Estimates for ideal, clean interfaces

MgS (100) covered by SrBi2O4 (100) | estimated r2SCAN+rVV10 | work of separation 0.36 J/m²
Pm-3m NbIr3(110) on Im-3m Li(110) | estimated r2SCAN+rVV10 | work of separation 3.32 J/m²
ScAl3 (100) covered by Ti4O5 (100) | estimated r2SCAN+rVV10 | work of separation 2.14 J/m²
Zr(0001) on LaGaO3(010) (orthorhombic perovskite structure) | estimated r2SCAN+rVV10 (remark: this method failed a lab check: a work of adhesion's change between two substrates) | work of separation 3.82 J/m²
Pt (111) covered by MoN (10-10) | estimated r2SCAN+rVV10 | work of separation 3.49 J/m²
AgTaF6 (001) covered by ZnO (10-10) | estimated r2SCAN+rVV10 | work of separation 0.81 J/m²
hexagonal ZnS (0001)A covered by Sc5Ge3 (0001) | estimated r2SCAN+rVV10 (remark: this method failed a lab check: work of separation) | work of separation 2.22 J/m²
Ta5B6 (010) covered by CoSn2 (101) | estimated r2SCAN+rVV10 | work of separation 3.22 J/m²
P (010) covered by MnF2 (100) | estimated r2SCAN+rVV10 | work of separation 0.28 J/m²
Fe (100) covered by Ni3Si (111) | estimated r2SCAN+rVV10 | work of separation 4.21 J/m²
ZnSe (110) covered by LaCuO3 (10-14) | estimated r2SCAN+rVV10 (remark: this method failed a lab check: work of separation) | work of separation 1.24 J/m²
I-42m Cu2HgSiTe4(103) on Immm Li2PdO2(001) | estimated r2SCAN+rVV10 | work of separation 0.42 J/m²
Pm-3m CuAu3(100) on R-3 Pd20Te7(01-12) | estimated r2SCAN+rVV10 | work of separation 2.44 J/m²
P63/mmc Co(10-11) on Fm-3m ZrC(100) | estimated r2SCAN+rVV10 | work of separation 3 J/m²
V (110) covered by Pt3Ge2 (001) | estimated r2SCAN+rVV10 | work of separation 4.15 J/m²
R-3c PrAlO3(01-12) on F-43m AlP(100) | estimated r2SCAN+rVV10 | work of separation 2.13 J/m²
tetragonal BaTiO3 (100) covered by Bi2Al4O9 (001) | estimated r2SCAN+rVV10 | work of separation 0.98 J/m²
Cu3Au (110) covered by SrPd5 (10-10) | estimated r2SCAN+rVV10 | work of separation 3.11 J/m²
I-42d CuInSe2(103) on R-3m RbDyO2(0001) | estimated r2SCAN+rVV10 | work of separation 0.39 J/m²
BaNb4O6 (001) covered by Ti (0001) | estimated r2SCAN+rVV10 | work of separation 2.86 J/m²
Fm-3m Rh(111) on P-3m1 MgCl2(0001) | estimated r2SCAN+rVV10 (remark: this method failed a lab check: work of separation) | work of separation 0.34 J/m²
HoTl (100) covered by NiB (010) | estimated r2SCAN+rVV10 | work of separation 3.15 J/m²
NiSb2 (101) covered by V5Si3 (100) | estimated r2SCAN+rVV10 | work of separation 3.06 J/m²
Hg3S2Cl2 (100) covered by Ag (100) | estimated r2SCAN+rVV10 (remark: this method failed a lab check: work of separation) | work of separation 1.19 J/m²